# Values estimated by a neural network for materials that may not exist (not first-principles results)

Crystal, Symmetry, Method, Predicted band gap [eV]
monoclinic Be2GeCN4, Cm, ML-DD-r²SCANH with spin-orbit coupling, 5.4
C20H14F4N6O6, P-1, ML-HSE, 3.4
tetragonal Zn5Se4S, I-4, ML-HSE, 2.6
C22H28N4O6, P-1, ML-DD-r²SCANH with spin-orbit coupling, 5.3
monoclinic MgY4Ti4O15, Cm, ML-G0W0 from HSE06 with spin-orbit coupling, 5.0
Be2Si4C11, Fm-3m, ML-DD-r²SCANH, 1.8
orthorhombic Sr4Ce4Ta6Br3ClO23, P212121, ML-HSE, 3.0
hexagonal ZrB2P4, P63/mmc, ML-HSE, 0.0
RbTl2InCl6, Fm-3m, ML-HSE, 4.6
trigonal Nb3SI4Br3, P3m1, ML-QSGW, 1.9
ScAg3Te3, R-3, ML-HSE, 1.4
SrTh4Te8, R-3m, ML-HSE, 0.0
tetragonal Cu8S(BC4N4)7(CN)4, P-42m, ML-HSE, 0.8
monoclinic AlBi3BO8, P21/m, ML-HSE, 0.0
orthorhombic InAl4S7, Pmn21, ML-HSE, 1.4
Zr2Ti6O13, C2/m, ML-GW (G0W0 from r²SCAN), 0.6
cubic MnMo2O4, Fd-3m, ML-HSE, 2.6
monoclinic Ta3Nb6Mo, P21/m, ML-HSE, 0.0
monoclinic RbK2AlF6, P21/c, ML-HSE, 8.9
monoclinic Mo3Te2Se4, C2/c, ML-G0W0 with spin-orbit coupling, 1.1
monoclinic CdRuN3, P2/m, ML-HSE, 0.0
rhombohedral Ti9Se5S5, R-3m, ML-HSE, 0.0
orthorhombic ZnScVTe3, Pnma, ML-HSE, 1.0
orthorhombic MgZrSb2O8, Immm, ML-HSE, 3.5